Surrogate-model predictions

crystal  functional  remark  work of separation [J m⁻²]
Pm-3m SrMg(100) on Fm-3m RbH(110)  ML-estimated r²SCAN+rVV10  this method failed a lab check: work of separation  0.7
Fm-3m YP(100) on top of P63/mmc PtSb(10-10)  ML-estimated r²SCAN+rVV10  -  0.7
P63/mmc Tc(10-10) on top of P-4m2 InGaSb2(100) [zincblende (110)]  ML-estimated r²SCAN+rVV10  this method failed a lab check: work of separation  2.4
P-3m1 ZrTe2(0001) on P-3m1 MgI2(0001)  ML-estimated r²SCAN+rVV10  this method failed a lab check: work of separation  0.2
Fm-3m Rh2P(111) on top of P-62m TaN(10-10)  ML-estimated r²SCAN+rVV10  -  3.3
Fm-3m Rb2Se(111) on top of I-42d SiO2(101)  ML-estimated r²SCAN+rVV10  -  0.8
C2/m CoGe(001) on top of I41/a SrZnF4(001)  ML-estimated r²SCAN+rVV10  this method failed a lab check: work of separation  0.8
P63/mmc Ti2AlC(0001) on top of Im-3m Mo(110)  ML-estimated r²SCAN+rVV10  -  4.9
Pm-3m ZrRu(100) on Pmmn Cu3Sn(100)  ML-estimated r²SCAN+rVV10  -  3.4
P63/mmc Dy(0001) on top of Pmmn Ag3Sn(001)  ML-estimated r²SCAN+rVV10  -  2.5
R-3m Bi(01-12) on top of P21/c LaVO4(010)  ML-estimated r²SCAN+rVV10  this method failed a lab check: work of separation  0.3
Imm2 Cu2SnTe3(010) on top of C2/c Ta6S(100)  ML-estimated r²SCAN+rVV10  -  2.1
Pm-3m CsAu(110) on P4/nmm LaCuOSe(102)  ML-estimated r²SCAN+rVV10  -  0.6
Pm-3m YPd3(110) on top of Fm-3m HfN(100)  ML-estimated r²SCAN+rVV10  -  2.9
P4/mmm TiAlN2(001) [rock salt (100)] on Pnma NiSi(111)  ML-estimated r²SCAN+rVV10  -  3
Fm-3m RbI(110) on top of C2/m Al2O3(100)  ML-estimated r²SCAN+rVV10  -  0.3
P6/mmm La10Si8O3(10-10) on top of R-3 La4Ti3O12(01-12)  ML-estimated r²SCAN+rVV10  this method failed a lab check: work of separation  1.6
Pm-3m RuAl(110) on Fm-3m HfC(100)  ML-estimated r²SCAN+rVV10  -  3.1
P63/mmc Pt2Si3(0001) on top of R-3m TlBiTe2(0001)  ML-estimated r²SCAN+rVV10  this method failed a lab check: work of separation  0.7
R-3m Pt2Te3(0001) on top of Fm-3m CaO(100)  ML-estimated r²SCAN+rVV10  this method failed a lab check: work of separation  0.4
I4/mmm TiAl3(112) on top of Pm-3m LiTl(111)  ML-estimated r²SCAN+rVV10  -  1.5
R-3c AlF3(11-20) on P4mm BaTiO3(100)  ML-estimated r²SCAN+rVV10  -  0.8
Ibam Ti6Ge5(110) on top of R-3c Ni3C(01-12)  ML-estimated r²SCAN+rVV10  -  4.3
R-3c LaCuO3(01-12) on top of I4/mmm ZrH2(101)  ML-estimated r²SCAN+rVV10  -  6.2
Pm-3m PaIr3(111) on R-3m Sb2Te3(0001)  ML-estimated r²SCAN+rVV10  this method failed a lab check: work of separation  1.8
Fd-3m YNi2(111) on top of F-43m GaP(111)B  ML-estimated r²SCAN+rVV10  this method failed a lab check: work of separation  3.4
Pm-3m BaNbO3(100) on top of P4/mmm BaNb4O6(001)  ML-estimated r²SCAN+rVV10  -  3
R-3c Zr3O(10-11) on Pm-3m SrTiO3(100)  ML-estimated r²SCAN+rVV10  this method failed a lab check: work of separation  2.7
Pm-3m HoTl(110) on top of Pm-3m NbRh3(111)  ML-estimated r²SCAN+rVV10  -  3.5
Pm-3m LaPb3(110) on top of Fm-3m CaO(100)  ML-estimated r²SCAN+rVV10  this method failed a lab check: work of separation  0.8
P4/mmm MnPt(101) on top of Pnma PbBr2(001)  ML-estimated r²SCAN+rVV10  this method failed a lab check: work of separation  0.8
Fm-3m La(110) on top of P4/mbm RbAlF4(100)  ML-estimated r²SCAN+rVV10  this method failed a lab check: work of separation  0.7